Values estimated by a neural network for possibly hypothetical materials (not simulated directly)

[ML-r2SCAN+rVV10] (100) tetragonal ordered InSb₀.₅As₀.₅ surface (P4₁2₁2, tetragonal): ionization potential = 4.98 eV
[ML-DFT (r2SCAN)] interface between crystalline Zr₃HfC₄ and a-Al₂O₃, interfacial oxygen 4.5 nm⁻² (remark: a learned potential made the glass): work per unit area to separate the interface without relaxation = 2.58 J/m²
[ML-r2SCAN+rVV10] CsBi3Ga2Te4 (P2/m): estimated energy gap = 0.32 eV
[ML-DFT (r2SCAN)] SrLa7Mn3Ag2 (Pnma): estimated energy gap = 0.00 eV